The (112) surface of Ni5Pt2 [C2/m] was studied in ML-r²SCAN, where its surface formation energy equals 1.84 J/m^2.
a ScB2/GaN(000-1) stack was studied in ML-r²SCAN, where its interfacial energy γ equals -0.15 J/m^2.
Within ML-HSE06, KRbTiTe3 [C2/m] is found to have an estimated electronic band gap of 1.53 eV.
Fr2NbNiS4 [Fddd] was studied in ML-r2SCAN+rVV10, where its bulk elastic modulus equals 20.6 GPa.
amorphous S53Ga25Zn22 oxide was studied in ML-r2SCAN+rVV10 (remark: a learned potential made the glass), where its density ρ equals 3.52 g cm⁻³.
monolayer MoSSe (S side down) on Ti2CCl2 was studied in ML-r2SCAN+rVV10 with HSE06 band edges (remark: this method failed a lab check), where its n-type Schottky barrier equals 0.38 eV.
Interstitial P in SrP2O6 [C2/m] (in the growth environment that most promotes this defect) was studied in ML-r2SCAN with HSE06 band edges (remark: further charges may be stable), where its formation energy with the Fermi level at midgap equals 4.97 eV.
Within ML-r²SCAN, a neutral O vacancy in Na2FeO4 [Fd-3m] (O-rich) is found to have a formation energy E_f of 0.99 eV.
Within ML-r2SCAN+rVV10 with HSE06 band edges, a Zn-on-In antisite in ZnIn2Se2S2 [R-3m] (remark: further charges may be stable) is found to have a (0/+1) level relative to the valence band maximum of 0.33 eV.
YSi2 [Fm-3m] was studied in ML-r²SCAN (remark: without LO-TO splitting), where its highest-frequency Γ mode without LO–TO splitting equals 334 cm-1.
Within ML-r2SCAN+rVV10, Ba5CaTe2O12 [P-1] is found to have a shear modulus of 50 GPa.
Within ML-r²SCAN, a neutral vacancy on the N sublattice in Mg2TaN3 [C2/c] (under nitrogen-rich conditions) is found to have a formation energy E_f of 4.07 eV.